Surrogate-model predictions

Within estimated DFT-HSE06, the Cl-Mo pair (Cl_i–Mo_Ga) in wurtzite gallium mononitride (P63mc, #186) is found to have a binding energy (positive if they attract) (Fermi level at the valence band's top) of -1.48 eV.

Within estimated DFT-HSE06, the Bi-Bi pair (BiSi–BiSi) in 4H-carborundum is found to have a binding energy (positive if they attract) (Bi_Si(+1) + Bi_Si(+1) → Bi_Si–Bi_Si(+2)) of -0.52 eV.

Within ML-estimated DFT-HSE06, N on O's site next to Sn on Hf's site in monoclinic HfO2 (P21/c) is found to have a binding energy (positive if they attract) (Fermi level at mid-gap) of 0.3 eV.